Approximate values: calculated results with some random noise added.

The approximate r2SCAN value of the binding energy Eb (positive means attraction) for Ca_Al[0] + V_N[2+] -> (Ca_Al–V_N)[2+] for the calcium–vacancy complex (CaAl–VN) in Al1 N1 is about 2.90 eV.
The value we adopt for the approximate HSE06 transition level ε(2+/+) measured down from the CBM of a vacancy of Hf next to interstitial Li in monoclinic HfO2 (P21/c) (remark: the host may rearrange around v_Hf–Li_i(+2); a lower state of v_Hf–Li_i(+2) may be missing; the host may rearrange around v_Hf–Li_i(+1)) is 5.30 eV.
Using approximate r2SCAN (VASP, relaxed, force limit: 0.01), we find that the E_seg relative to the bulk for P in a void of the film (site 1, with 1 Ti, 2 Ge and 4 Si as neighbours) at a contact of amorphous Ti0.50(Si,Ge)0.50 on Si0.5Ge0.5, sample 14 is about 0.99 eV.
The table lists the approximate r2SCAN+rVV10 with HSE06 band edges hole barrier from ScAlO3 into AlGaAs2 for Pnma ScAlO3(100) on P-4m2 AlGaAs2(100) [zincblende (110)] as about -4.30 eV.
Turning to Ga substituting for Si in plane 5 (site 2, 4 Si neighbors) at the a-Ti0.50Si0.50/Si interface, sample 1, the approximate HSE06 + spin-orbit coupling electron barrier height shift amounts to 0.67 eV.
At the approximate HSE06 level, the transition level ε(0/-) measured from the VBM for silicon on the hafnium site (SiHf) in monoclinic HfO2 is 4.30 eV.
Turning to I4/mmm Pt2Si(100) on 6H SiC(10-10) (remark: this method failed a lab check: a barrier's change between two metals on one substrate), the approximate r2SCAN+rVV10 with HSE06 band edges n-type SBH amounts to about 1.62 eV.
